ML-r2SCAN gives cubic Sr11Li3Al6Ga3 [Fm-3m, #225] an electron-phonon resistivity at 300 K of 147 μΩ·cm.
ML-r2SCAN predicts that triclinic ZnPdSi2 [P1, #1] has an ω_p of 2.75 eV.
ML-HSE06 predicts that a germanium atom occupying a phosphorus lattice site (Ge_P) in rhombohedral ZnAlPSe [R3m, #160] (remark: further charges may be stable) has a (0/1-) CTL above the VBM of 0.87 eV.
ML-r²SCAN+rVV10 with HSE06 band edges gives rhombohedral LaAlO3(11-20) contacted by tetragonal Y2BiO2(001) (remark: this method failed a lab check) an electron barrier height of 0.95 eV.
ML-r²SCAN+rVV10 predicts that tetragonal Sn(110)/cubic HfRu(111), lattice match 4 (remark: this method failed a lab check) has a work of separation of 3.55 J/m^2.
ML-r2SCAN predicts that a-SiO2/(B,Ga)O_x/a-HfO2 (B:Ga = 75:25 in the interlayer) (remark: a learned potential made the glass; this method failed a lab check; the HfO2 is largely crystalline) has a threshold-voltage change (ΔV_TH) of -0.067 V.
ML-r2SCAN predicts that monoclinic Ba3Ag2Ir2 [C2/m, #12] has an ω_p of 2.38 eV.
ML-r²SCAN+rVV10 gives a (121)-oriented surface of tetragonal Hf3Si [P4_2/n, #86] a surface energy per unit area of 2.40 J/m^2.